Q: What does ML-r2SCAN give for Pt2PdCuTi2Mg2 in P4_1, #76?
A: The formation energy is -0.69 eV atom⁻¹.

Task: estimate the ML-r2SCAN result for a Ta5Si3/BAs(001) stack.
Answer: interfacial energy σ 1.59 J m-2

Q: What does ML-r2SCAN+rVV10 with HSE06 band edges give for a film of TaRu(101) on SnO2(110), lattice match 3 (remark: this method failed a lab check)?
A: The electron Schottky barrier is -0.45 eV.

Task: estimate the ML-r2SCAN result for non-crystalline W63B30P7 (remark: a learned potential made the glass; the modulus is about 15% above a fully relaxed glass's).
Answer: Young's modulus 277 GPa

Q: What does ML-r2SCAN give for the dilute limit of Cr doping in beta-Ti?
A: The solution energy referenced to the solute's elemental chemical potential is 0.29 eV.

Q: What does ML-HSE06 + spin-orbit coupling give for Ge1−xSnx (x = 0.125)/ZnxMg1−xSe (x = 0.8125), strained to Si0.25Ge0.75 (001) (remark: this method failed a lab check)?
A: The valence band offset (Ge0.875Sn0.125 relative to Zn0.8125Mg0.1875Se) is 1.90 eV.

Q: What does ML-HSE06 give for C12H20Cl2GeP2O2 in C2/c, #15?
A: The estimated E_gap is 4.87 eV.

Q: What does ML-r2SCAN+rVV10 give for C3H5KN2O5 in Pnnm, #58 (remark: without LO-TO splitting)?
A: The top zone-centre optical mode is 3557 cm^-1.